Surrogate-model predictions

## bixbyite In2O3 [Ia-3], Ca on In's site next to N on O's site
ML-HSE06 results
E_bind (isolated defects minus complex) for Ca_In′ + N_O•• ⇌ (Ca_In-N_O)•: 1.37 eV

## HfZrO4 [Pc], Cu on Zr's site next to a vacancy of O, an ordered alloy
ML-estimated HSE06 results
remark: shallow levels aren't counted
ε(-/0) − Ev: 2.53 eV

## GaP, (Fᵢ + V_Ga) complex
ML-predicted HSE06 results
remark: shallow levels aren't counted
ε(-/0) − Ev: 0.71 eV

## cubic Y₂O₃ [#206], (Ti_Y + Nb_Y) complex
estimated HSE06 results
E_bind (isolated defects minus complex) for neutral defects: 0.29 eV

## α-Al2O3 [R-3c], Te on O's site next to a vacancy of Al
estimated HSE06 results
remark: shallow levels aren't counted
ε(+/2+) − Ev: 1.65 eV

## α-quartz SiO2 [P3221], C on O's site next to Lu on Si's site
estimated HSE06 results
E_bind (isolated defects minus complex) for Fermi energy at the conduction band edge: -1.19 eV

## AlN, (Na_Al + Ga_Al) complex
ML-estimated HSE06 results
remark: shallow levels aren't counted
ε(2-/-) − Ev: 1.77 eV

## CuAu-I ordered InGaAs2 [P-4m2], Li on In's site next to Re on Ga's site, an ordered alloy
ML-predicted HSE06 results
E_bind (isolated defects minus complex) for Fermi energy at the conduction band edge: 0.44 eV